Compound & Symmetry & Case & Functional & Surface energy [J/m²] \\
\hline
LaY17Ga6O36 & P1, triclinic & (11-1) face & ML-DFT (r2SCAN) & 1.2 \\
Rb8V3Si6F6 & I4/mmm, tetragonal & (110) face & ML-DFT (r2SCAN) & 0.3 \\
RbZnBi & P-6m2, hexagonal & (11-22) face & ML-RPBE & 0.2 \\
AuGe(PO4)2 & C2/m, monoclinic & (110) face & ML-DFT (r2SCAN) & 0.7 \\